Estimates, from a fitted model

For each compound: ML-estimated static dielectric constant; ML-estimated Young's modulus [GPa]; ML-estimated volume per atom [Å³ per atom]; ML-estimated fundamental gap [electronvolts]
BaCd5As2P2 | 23.6 72 25 0.62
SmHoO$_3$ | 21.6 187 14.3 5.4
NaZn(CoH)$_3$·3H$_2$O | 9.4 72 8.4 3.2
Sr2Ta4MnBi4O20 | 77 153 13.3 3.0
Tb$_2$FeCoO$_6$ | 20.4 214 11.0 1.5
ZnCS$_3$ | 9.7 38.3 19.5 3.6
LiMoAgO$_4$ | 8.0 43.4 13.3 3.3
SrH$_2$Cl$_2$O$_7$ | 6.1 35.2 12.9 7.6
Ba0.4Sr0.6La2Ta2N6 | 64 210 15.4 1.7
BaLa$_2$CoO$_5$ | 27.5 133 15.3 2.2
MgTi1.9Zr0.1O5 | 20.6 222 11.4 3.4
NiIF | 6.1 41.0 20 2.7
Na$_6$Ag$_2$H$_5$SBrO$_5$ | 7.4 34.3 14.8 3.1
Ca$_4$VB$_3$O$_{10}$ | 9.9 114 11.7 3.0
BaVBrO$_3$ | 10.3 58 18.4 2.5
AlNiPO5 | 6.2 157 11.1 4.9